1. monoclinic CaFeF<sub>5</sub> in P2<sub>1</sub>/c, No. 14: ML-r2SCAN vibrational free energy (600 K) -92 meV/atom
2. rhombohedral RbCeO<sub>2</sub> in R-3m, No. 166: ML-r2SCAN vibrational free energy (600 K) -138 meV/atom